Surrogate-model predictions

[ML-r²SCAN+rVV10] Fm-3m PrH2(110) on Im-3m Ta(100): work of separation = 2.36 J/m²
[ML-r²SCAN+rVV10] Fm-3m Pd(100) on P21/m In6S7(001) (remark: this method failed a lab check: work of separation): work of separation = 1.96 J/m²
[ML-r²SCAN+rVV10] Cr(110) [Im-3m]/Mo3B2(110) [P4/mbm] stack: work of separation = 5.19 J/m²
[ML-r²SCAN+rVV10] Li3NbO4(100) [I-43m]/LaOCl(001) [P4/nmm] stack: work of separation = 0.31 J/m²
[ML-r²SCAN+rVV10] Immm V3B4(001) on P4/nmm LaOCl(001) (remark: this method failed a lab check: work of separation): work of separation = 1.03 J/m²
[ML-r²SCAN+rVV10] TaP(101) [I41md]/NbN(10-10) [P-6m2] stack: work of separation = 1.85 J/m²
[ML-r²SCAN+rVV10] Pm-3m TmAu(111) on P63mc KSnAs(10-10) (remark: this method failed a lab check: work of separation): work of separation = 1.51 J/m²
[ML-r²SCAN+rVV10] Fm-3m Au(111) on Im-3m K(111): work of separation = 1.36 J/m²
[ML-r²SCAN+rVV10] P21/m V2O5(001) on Fd-3m ZnAl2S4(111): work of separation = 0.86 J/m²
[ML-r²SCAN+rVV10] PtSn2(110) [Fm-3m]/Nb(110) [Im-3m] stack: work of separation = 3.33 J/m²
[ML-r²SCAN+rVV10] KrF2(101) [I4/mmm]/Cu3NbS4(100) [P-43m] stack: work of separation = 0.65 J/m²
[ML-r²SCAN+rVV10] Fm-3m ZrB12(100) on Pm-3m VIr3(100): work of separation = 6.08 J/m²
[ML-r²SCAN+rVV10] Ca4Al6O13(100) [I-43m]/Sr2ZnN2(001) [I4/mmm] stack: work of separation = 1.46 J/m²
[ML-r²SCAN+rVV10] I4/mmm ZrH2(101) on Im-3m Cr(111): work of separation = 2.56 J/m²
[ML-r²SCAN+rVV10] PtSi(100) [Pnma]/CdSe(110) [F-43m] stack (remark: this method failed a lab check: work of separation): work of separation = 1.47 J/m²
[ML-r²SCAN+rVV10] LaOCl(001) [P4/nmm]/La2O2S(0001) [P-3m1] stack: work of separation = 0.36 J/m²